Estimates from a network trained on simulations for known or invented materials:

Within ML-r²SCAN, BaAu$_{2}$Zn$_{5}$ (space group Immm) is found to have an Im ε$_{inter}$ at ħω = 0.75 eV of 54.
BaSr3Au (space group Pm-3m) was studied in ML-r²SCAN, where its Im ε$_{inter}$ at ħω = 0.75 eV equals 31.3.
Sc$_{3}$RhIn$_{3}$Pt$_{2}$ (space group P$\bar{6}$2m) was studied in ML-r²SCAN, where its Im ε$_{inter}$ at ħω = 0.75 eV equals 27.1.
Within ML-r²SCAN, YTiCu (space group P4/nmm) is found to have an Im ε$_{inter}$ at ħω = 0.75 eV of 35.1.
PtCu$_{2}$In$_{4}$ (space group R$\bar{3}$m) was studied in ML-r²SCAN, where its Im ε$_{inter}$ at ħω = 0.75 eV equals 51.
Within ML-r²SCAN, Ir$_{5}$V$_{3}$Si$_{2}$ (space group F$\bar{4}$3m) is found to have an Im ε$_{inter}$ at ħω = 0.75 eV of 24.4.
Within ML-r²SCAN, HfMgTiAsPt$_{7}$ (space group P$\bar{3}$1m) is found to have an Im ε$_{inter}$ at ħω = 0.75 eV of 33.3.
Sn$_{2}$ZrGa (space group F$\bar{4}$3m) was studied in ML-r²SCAN, where its Im ε$_{inter}$ at ħω = 0.75 eV equals 46.0.